compound	space group	case	theory	remark	result
ScGa$_{6}$Ti	P4/mmm, No. 123	-	ML-DFT-r2SCAN	-	ħω_p 5.5 eV
ZrZn–CdZnTe$_{2}$ (110) interface	-	-	ML-DFT-r2SCAN	-	interface energy 0.5 J/m2
barium disilicate (BaSi$_{2}$O$_{5}$)	C2/m, No. 12	Nb$_{Si}$, growth conditions most conducive to defect formation	ML-r2SCAN with HSE06 band edges	further charges may be stable	energy of defect formation with the Fermi level at the gap centre 1.1 eV
TlBiCdBr$_{6}$	P$\bar{3}$1c, No. 163	-	ML-r2SCAN+rVV10	-	hole mass 1.0 m_0
Rb$_{4}$P$_{21}$I	Cmcm, No. 63	at 300 kelvin	ML-r2SCAN+rVV10	-	lattice contribution to thermal conductivity in the isotopically pure limit 0.7 W/(m·K)
Sc$_{4}$Sb$_{3}$P(001) slab	Cmmm, No. 65	-	ML-DFT-r2SCAN	-	surface energy σ 0.6 J/m2
Zn$_{0.125}$Cd$_{0.1875}$Mg$_{0.6875}$S/Mg$_{0.9375}$Hg$_{0.0625}$S heterostructure (substrate: InP(001))	-	-	ML-HSE06 + spin-orbit coupling	this method failed a lab check	ΔE$_{v}$ (Zn$_{0.125}$Cd$_{0.1875}$Mg$_{0.6875}$S relative to Hg$_{0.0625}$Mg$_{0.9375}$S) 0.1 eV
YTaN$_{2}$	P6$_{3}$/mmc, No. 194	-	ML-r2SCAN, quasi-harmonic to first order	-	direction-averaged linear expansion coefficient α$_{L}$(300 K) computed with the r2SCAN functional 5 ppm/°C
RbH (110) (Fm$\bar{3}$m)/MoS$_{2}$ (0001) (P6$_{3}$/mmc) junction	-	-	ML-r2SCAN+rVV10	this method failed a lab check	ideal work of separation 0.3 J/m2
IrIn$_{2}$	Cmcm, No. 63	single In ↔ Ir site swap, charge: 0	ML-DFT-r2SCAN	-	E$_{f}$ (close antisite pair) 2.1 eV
Sr2AlOsO6	Fm-3m	Sr and Al on each other's sites, charge: 0	ML-DFT-r2SCAN	-	E$_{f}$ (close antisite pair) 6.2 eV
Al$_{2}$Tl$_{2}$ZnGe$_{2}$S$_{5}$	I$\bar{4}$2m, No. 121	-	ML-r2SCAN+rVV10	-	hole mass 0.4 m_0